Estimates for ideal, clean interfaces

ML-r²SCAN+rVV10 predicts that hexagonal Os(10-11) deposited on orthorhombic PdF<sub>4</sub>(010) (remark: this method failed a lab check: work of separation) has an ideal work of separation of 4.26 J/m^2.
ML-r²SCAN+rVV10 predicts that W(110) on YB-terminated YB<sub>2</sub>(11−21) (aluminium diboride structure) (remark: this method has passed no lab check, and failed one on pairs that react) has an ideal work of separation of 4.48 J/m^2.
ML-r²SCAN+rVV10 gives monoclinic Nb<sub>2</sub>Se(001) deposited on cubic Au(111) an ideal work of separation of 1.41 J/m^2.
ML-r²SCAN+rVV10 gives Al(001) on LaPO<sub>4</sub>(001) (monazite structure) (remark: this method failed a lab check: a work of adhesion's change between two substrates) an ideal work of separation of 0.68 J/m^2.
ML-r²SCAN+rVV10 predicts that P63/mmc Hf(0001) on F-43m GaAs(110) (remark: this method failed a lab check: work of separation) has an ideal work of separation of 2.74 J/m^2.
ML-r²SCAN+rVV10 predicts that Fm-3m Ag(100) on Pm-3m ScAl3(110) has an ideal work of separation of 2.28 J/m^2.
ML-r²SCAN+rVV10 gives tetragonal FeNi(001) deposited on cubic AlAs(110) (remark: this method failed a lab check: work of separation) an ideal work of separation of 2.14 J/m^2.
ML-r²SCAN+rVV10 predicts that rhombohedral LaCuO<sub>3</sub>(01-12) deposited on cubic TbMg(100) has an ideal work of separation of 7.31 J/m^2.
ML-r²SCAN+rVV10 predicts that cubic Ir(111) deposited on rhombohedral KErTe<sub>2</sub>(10-14) (remark: this method failed a lab check: work of separation) has an ideal work of separation of 1.62 J/m^2.
ML-r²SCAN+rVV10 gives hexagonal Zr<sub>2</sub>InN(10-10) deposited on rhombohedral As(0001) an ideal work of separation of 1.19 J/m^2.
ML-r²SCAN+rVV10 predicts that cubic TbHg(111) deposited on trigonal MgO<sub>2</sub>H<sub>2</sub>(0001) (remark: this method failed a lab check: work of separation) has an ideal work of separation of 0.9 J/m^2.
ML-r²SCAN+rVV10 gives cubic LaNi<sub>2</sub>(111) deposited on hexagonal CdSe(0001)A (remark: this method failed a lab check: work of separation) an ideal work of separation of 1.86 J/m^2.
ML-r²SCAN+rVV10 gives tetragonal BaCu<sub>2</sub>O<sub>2</sub>(001) deposited on tetragonal K<sub>2</sub>MgH<sub>4</sub>(001) an ideal work of separation of 1.18 J/m^2.
ML-r²SCAN+rVV10 gives cubic ScPd<sub>3</sub>(100) deposited on rhombohedral Ca<sub>2</sub>AsI(10-14) (remark: this method failed a lab check: work of separation) an ideal work of separation of 1.52 J/m^2.
ML-r²SCAN+rVV10 predicts that cubic LaMg<sub>3</sub>(100) deposited on hexagonal PtSn(10-10) has an ideal work of separation of 2.23 J/m^2.
ML-r²SCAN+rVV10 predicts that cubic Cu(100) deposited on HfO<sub>2</sub>(010) (Pbca) (remark: this method failed a lab check: work of separation) has an ideal work of separation of 1.47 J/m^2.
ML-r²SCAN+rVV10 predicts that cubic Ir<sub>3</sub>Ge<sub>7</sub>(110) deposited on tetragonal BaTiO<sub>3</sub>(210) (remark: this method failed a lab check: work of separation) has an ideal work of separation of 1.21 J/m^2.
ML-r²SCAN+rVV10 gives cubic SrHg(110) deposited on tetragonal NdOCl(001) (remark: this method failed a lab check: work of separation) an ideal work of separation of 0.51 J/m^2.
ML-r²SCAN+rVV10 gives P42/ncm AuI(001) on P-3m1 Ba5Ta4O15(0001) an ideal work of separation of 0.29 J/m^2.
ML-r²SCAN+rVV10 gives cubic NdS(100) deposited on cubic MgO(100) (remark: this method failed a lab check: work of separation) an ideal work of separation of 0.71 J/m^2.
ML-r²SCAN+rVV10 gives cubic ThTe(100) deposited on cubic RuSi(100) (remark: this method failed a lab check: work of separation) an ideal work of separation of 4.26 J/m^2.
ML-r²SCAN+rVV10 predicts that cubic HfB<sub>12</sub>(111) deposited on cubic LaH<sub>2</sub>(111) has an ideal work of separation of 3.48 J/m^2.
ML-r²SCAN+rVV10 gives cubic Si(100) deposited on cubic Mg<sub>3</sub>NF<sub>3</sub>(100) an ideal work of separation of 1.07 J/m^2.
ML-r²SCAN+rVV10 gives monoclinic TaAs<sub>2</sub>(20-1) deposited on monoclinic Nb<sub>2</sub>Se(001) an ideal work of separation of 1.75 J/m^2.
ML-r²SCAN+rVV10 gives I4/mmm OsAl2(001) on I4/mmm Ca4As2O(001) an ideal work of separation of 1.08 J/m^2.
ML-r²SCAN+rVV10 predicts that cubic HoTl(110) deposited on tetragonal CrO<sub>2</sub>(110) has an ideal work of separation of 3.55 J/m^2.
ML-r²SCAN+rVV10 gives Pm-3m TiIr3(100) on Pnma Sr2Sn(001) (remark: this method failed a lab check: work of separation) an ideal work of separation of 2.73 J/m^2.
ML-r²SCAN+rVV10 predicts that hexagonal Mg(0001) deposited on hexagonal Sr(10-10) has an ideal work of separation of 1.04 J/m^2.
ML-r²SCAN+rVV10 gives I4/mmm NbGa3(001) on P-43m Cu3TaS4(100) (remark: this method failed a lab check: work of separation) an ideal work of separation of 1.66 J/m^2.
ML-r²SCAN+rVV10 predicts that Cmcm NiB(010) on Ia-3 Gd2O3(110) (remark: this method failed a lab check: work of separation) has an ideal work of separation of 1.1 J/m^2.
ML-r²SCAN+rVV10 predicts that orthorhombic ScGe<sub>2</sub>(021) deposited on cubic Pt(110) has an ideal work of separation of 4.22 J/m^2.
ML-r²SCAN+rVV10 gives Pnma LaRhO3(100) on Pnma NdScO3(100) an ideal work of separation of 3.17 J/m^2.